Values estimated by a neural network for known or invented materials.

[ML-r2SCAN] (101̄) InNb₃O₉ surface [P2₁/m]: surface energy = 0.8 J/m2
[ML-HSE06 + spin-orbit coupling] junction between InAs and In₀.₆₂₅Ga₀.₃₇₅As₀.₇₅Sb₀.₂₅ (substrate: Al₀.₇₅Ga₀.₂₅P(110)) (remark: this method failed a lab check): electron barrier from the first layer into the second = 0.2 eV
[ML-r2SCAN+rVV10] (101̄7) Ra₂AsBr surface [R3̄m], from the bulk band edges: ionization energy = 3.2 eV
[ML-r2SCAN] a-Co₅₇Mg₂₇B₁₆ (at.%) (remark: a learned potential made the glass): formation energy = 0.1 eV/atom
[ML-r2SCANh] CsAlGeO₄ [Imm2]: predicted band gap = 5.7 eV
[ML-r2SCAN] Hf₃Zr₆B₄Rh₁₅C₂ [R3̄m]: plasma frequency = 2.7 eV
[ML-r2SCAN] Ta₂RuOsSb₂ [P4̄m2]: mean electron mass = 0.3 m_e
[ML-r2SCAN] ZrSSi [Pnma], pair of S_Si and Si_S antisite defects, charge: 0: energy to exchange two nearby atoms = 2.7 eV